Calculated results with some random noise added

approximate HSE06 gives the nearest-neighbour pair of a vacancy on the Si sublattice and substitutional As on the Si site in zinc-blende SiGe [F-43m] (an ordered alloy) (remark: As_Si–v_Si(0) can rearrange into a lower defect; As_Si–v_Si(-1) can rearrange into a lower defect) a (0/-1) level measured from the valence band maximum of 0.31 eV.

approximate HSE06 gives the N_O-Ti_Zr complex in monoclinic ZrO2 a transition level above valence band (+2/-1) of 2.14 eV.